Estimates for ideal, clean interfaces

With ML-r²SCAN+rVV10, we obtain for Fm-3m Ir(100) on P63mc GaN(10-10) (remark: this method failed a lab check: work of separation) a work of separation of 3.07 J/m².

With ML-r²SCAN+rVV10, we obtain for an α-V₃S(110)/MgCu2-type ScNi₂(100) junction a work of separation of 3.07 J/m².